- GaBTe3 (space group Cc), B vacancy (V(B)): ML-r2SCAN+rVV10 with HSE06 band edges (remark: further charges may be stable) trap level Et − Ev (0/-) 0.28 eV
- Zn3Te2Se (space group Cc), As-on-Te substitution (As(Te)): ML-HSE06 (remark: further charges may be stable) trap level Et − Ev (0/-) 0.12 eV
- GdOF (space group P4/nmm), O vacancy: ML-r2SCAN with HSE06 band edges (remark: further charges may be stable) trap level Et − Ev (0/-) 5.77 eV
- Ga2AlSb3 (space group I-4m2), Sb vacancy: ML-r2SCAN+rVV10 with HSE06 band edges (remark: further charges may be stable) trap level Et − Ev (0/-) 0.40 eV
- gallium selenide (space group R3m), As-on-Se substitution (As(Se)): ML-r2SCAN+rVV10 with HSE06 band edges (remark: further charges may be stable) trap level Et − Ev (0/-) 0.06 eV
- hafnium oxide (space group Pca2_1), Nb-on-Hf substitution (Nb(Hf)): ML-r2SCAN with HSE06 band edges (remark: further charges may be stable) trap level Et − Ev (0/-) 4.23 eV
- BeZnSi2N4 (space group I-4), Li-on-Zn substitution (Li(Zn)): ML-DD-RSH-CAM (remark: further charges may be stable) trap level Et − Ev (0/-) 1.42 eV
- calcium thiogallate (space group Fddd), As-on-S substitution (As(S)): ML-r2SCAN with HSE06 band edges (remark: further charges may be stable) trap level Et − Ev (0/-) 1.57 eV
- Cu2Al2Se3S (space group C2), N on S's site: ML-r2SCAN with HSE06 band edges (remark: further charges may be stable) trap level Et − Ev (0/-) 0.47 eV
- lithium triniobate (space group C2/c), vanadium-on-Nb substitution: ML-DD-RSH-CAM (remark: further charges may be stable) trap level Et − Ev (0/-) 3.20 eV
- BeMg12S13 (space group R3), Be vacancy (V(Be)): ML-r2SCAN+rVV10 with HSE06 band edges (remark: further charges may be stable) trap level Et − Ev (0/-) 1.55 eV
- BaKF3 (space group Pm-3m), antisite K on the Ba sublattice (K(Ba)): ML-r2SCAN with HSE06 band edges (remark: further charges may be stable) trap level Et − Ev (0/-) 2.18 eV
- BaW4O16P2 (space group I-42m), Fr-on-Ba substitution (Fr(Ba)): ML-HSE06 (remark: further charges may be stable) trap level Et − Ev (0/-) 0.81 eV
- BaHI3O9 (space group P2_1/c), K-on-Ba substitution (K(Ba)): ML-r2SCAN with HSE06 band edges (remark: further charges may be stable) trap level Et − Ev (0/-) 1.07 eV
- SnSi2As4 (space group P-42m), interstitial As: ML-HSE06 (remark: further charges may be stable) trap level Et − Ev (0/-) 0.44 eV
- olivine-type Mg2SiSe4, antisite Si on the Se sublattice (Si(Se)): ML-HSE06 (remark: further charges may be stable) trap level Et − Ev (0/-) 1.99 eV
- scandium vanadate (space group I4_1/a), Fe-on-Sc substitution (Fe(Sc)): ML-r2SCAN with HSE06 band edges (remark: further charges may be stable) trap level Et − Ev (0/-) 2.72 eV
- VCuK2Te4 (space group Fddd), vanadium vacancy (Vac(V)): ML-HSE06 (remark: further charges may be stable) trap level Et − Ev (0/-) 0.75 eV
- AuAsO4 (space group C2/c), Si on As's site: ML-DD-RSH-CAM (remark: further charges may be stable) trap level Et − Ev (0/-) 2.40 eV
- Zn7SrSe8 (space group F-43m), antisite Se on the Zn sublattice (Se(Zn)): ML-r2SCAN with HSE06 band edges (remark: further charges may be stable) trap level Et − Ev (0/-) 1.60 eV
- AlBe2LiP2Se (space group P6_3), O-on-P substitution (O(P)): ML-r2SCAN with HSE06 band edges (remark: further charges may be stable) trap level Et − Ev (0/-) 2.03 eV
- Ac4Sc2O9 (space group P21/c), Sc on Ac's site: ML-HSE06 (remark: further charges may be stable) trap level Et − Ev (0/-) 5.08 eV
- BN (space group P63mc), Be on B's site: ML-DD-RSH-CAM (remark: further charges may be stable) trap level Et − Ev (0/-) 0.68 eV
- BaCd2Ta2O8 (space group P2_1/c), Ta vacancy (V(Ta)): ML-HSE06 (remark: further charges may be stable) trap level Et − Ev (0/-) 1.90 eV
- CaAgAsO4 (space group I-4), C-on-O substitution (C(O)): ML-HSE06 (remark: further charges may be stable) trap level Et − Ev (0/-) 2.66 eV
- BaAs2 (space group Pc), Al-on-As substitution (Al(As)): ML-HSE06 (remark: further charges may be stable) trap level Et − Ev (0/-) 0.56 eV
- Te2O3F2 (space group P-1), Mo-on-Te substitution (Mo(Te)): ML-HSE06 (remark: further charges may be stable) trap level Et − Ev (0/-) 3.26 eV
- ScAsSe3 (space group P2_1/m), N-on-Se substitution (N(Se)): ML-HSE06 (remark: further charges may be stable) trap level Et − Ev (0/-) 0.04 eV
- gallium nitride (space group P6_3mc), Nb-on-Ga substitution (Nb(Ga)): ML-r²SCAN (remark: further charges may be stable) trap level Et − Ev (0/-) 3.52 eV
- Cu2In2O5 (space group Ima2), Ni on Cu's site: ML-DD-RSH-CAM (remark: further charges may be stable) trap level Et − Ev (0/-) 3.48 eV
- Zn3CdSe4 (space group P-4m2), O-on-Se substitution (O(Se)): ML-HSE06 (remark: further charges may be stable) trap level Et − Ev (0/-) 2.37 eV
- PtSm2BaO5 (space group P4/mbm), Fe-on-Ba substitution (Fe(Ba)): ML-HSE06 (remark: further charges may be stable; 4f levels left out) trap level Et − Ev (0/-) 2.58 eV